Estimates for ideal, clean interfaces

{"formula": "Nb₂GaC(0001) on Nb(110)", "xc": "ML-predicted r²SCAN+rVV10", "interfacial work of separation [J/m^2]": 5.1}
{"formula": "Pbca HfO2(001) on P21 HfZrO4(001) [ferroelectric hafnia (100)]", "xc": "ML-predicted r²SCAN+rVV10", "interfacial work of separation [J/m^2]": 3.2}
{"formula": "AlN(101̄0) on LaCuO₂(011̄2)", "xc": "ML-predicted r²SCAN+rVV10", "interfacial work of separation [J/m^2]": 1.7}
{"formula": "PdTe₂(0001) on Mo(110)", "xc": "ML-predicted r²SCAN+rVV10", "interfacial work of separation [J/m^2]": 2.6}
{"formula": "KLaO₂(0001) on rhombohedral MoS₂(0001)", "xc": "ML-predicted r²SCAN+rVV10", "interfacial work of separation [J/m^2]": 0.3}
{"formula": "Pd₃Te₂(010) on LiCl(100)", "xc": "ML-predicted r²SCAN+rVV10", "remark": "this method failed a lab check: work of separation", "interfacial work of separation [J/m^2]": 0.4}
{"formula": "film of Zn(0001) on rock salt-structured TiN(001)", "xc": "ML-predicted r²SCAN+rVV10", "remark": "this method has passed no lab check, and failed one on pairs that react", "interfacial work of separation [J/m^2]": 1.1}
{"formula": "Cu(111) on ScPtSb(110)", "xc": "ML-predicted r²SCAN+rVV10", "remark": "this method failed a lab check: work of separation", "interfacial work of separation [J/m^2]": 2.5}
{"formula": "I4/mcm Ta5Ge3(110) on P4/nmm CuMnAs(100)", "xc": "ML-predicted r²SCAN+rVV10", "interfacial work of separation [J/m^2]": 3.1}
{"formula": "Fd-3m YNi2(100) on I4/mcm W2B(001)", "xc": "ML-predicted r²SCAN+rVV10", "interfacial work of separation [J/m^2]": 4.5}
{"formula": "Pm-3m PrCd(111) on P63/mmc Co(0001)", "xc": "ML-predicted r²SCAN+rVV10", "interfacial work of separation [J/m^2]": 2.9}
{"formula": "Nb₂Se₃(101̄) on NaLuS₂(0001)", "xc": "ML-predicted r²SCAN+rVV10", "remark": "this method failed a lab check: work of separation", "interfacial work of separation [J/m^2]": 0.4}
{"formula": "InBi(001) on ScSi(001)", "xc": "ML-predicted r²SCAN+rVV10", "interfacial work of separation [J/m^2]": 0.8}
{"formula": "Ti₃AlN(100) on MoSi₂(001)", "xc": "ML-predicted r²SCAN+rVV10", "interfacial work of separation [J/m^2]": 3.2}
{"formula": "PdTe(101̄0) on MgTe₂(110)", "xc": "ML-predicted r²SCAN+rVV10", "remark": "this method failed a lab check: work of separation", "interfacial work of separation [J/m^2]": 0.6}
{"formula": "Hf₃Al₃C₅(0001) on V₃B₂(201)", "xc": "ML-predicted r²SCAN+rVV10", "interfacial work of separation [J/m^2]": 3.4}